Estimates, from a fitted model

Columns: ML-estimated bulk modulus [GPa]; ML-estimated volume per atom [Å^3]
YAl4 78, 19.5
CdB2 148, 10.5
Ge12Te 58, 22
LiMo2ReC4 (P2_1/m, monoclinic) 260, 10.2
Hf6Si5 (Ibam, orthorhombic) 155, 17.3
Cd0.9Be0.1Sb 47.9, 28
Y2CN3 121, 14.0
GaPd3 (Pm-3m, cubic) 171, 14.4
HfNi2H3 162, 7.9
Pd0.04Mn0.96O2.16H0.32 105, 10.0
CsBeH3 14.9, 17.6
RbNdTeO4 43.0, 18.6
YC6 142, 10.1
BaH3I3Cl2 14.6, 28
GaCo4Sb2 136, 14.9
CsAlSnO4 51, 18.0
Zn0.56Hg0.44Se 57, 25
CaB4 153, 10.5
Mg2.99Y0.01Sb1.6Bi0.4 41.6, 26
CsLaSe2 33.6, 36
Rb2P2O5F2 23.1, 17.0
RbSrF3 42.7, 20
Er2Ni2Pb 86, 20
K4Ta3Cr3PbO16 121, 13.3
Bi0.18Sb1.82Te3 37.2, 32
Sn0.25Ge0.75S2 19.7, 25
P6Fe23 154, 11.6
V2.55Mn0.45Ge (Pm-3n) 173, 13.6
Na3Li6Pb2 19.2, 23
NaGaSi3O8 59, 12.9
MgN2 86, 11.4